Surrogate-model predictions

compound & functional & remark & work of separation [J/m²] \\
\hline
rhombohedral alumina(01$\bar{1}$2) with an orthorhombic magnesium dititanate (001) overlayer & surrogate r2SCAN+rVV10 & - & 1.84 \\
trigonal SrMg$_2$Sb$_2$(0001) with a tetragonal dicobalt boride (101) overlayer & surrogate r2SCAN+rVV10 & this method failed a lab check: work of separation & 1.64 \\
Pm-3m HfIr3(100) on F-43m ScAuSn(100) & surrogate r2SCAN+rVV10 & this method failed a lab check: work of separation & 4.16 \\
orthorhombic dicalcium silicide (001) with an orthorhombic titanium digermanide (111) overlayer & surrogate r2SCAN+rVV10 & this method failed a lab check: work of separation & 1.58 \\